Learned estimates of DFT results for real and hypothetical materials (not simulated directly):

MgAl2SnSe3S3 [P1] by ML-r2SCAN+rVV10 -> average phonon wavenumber 219 cm^-1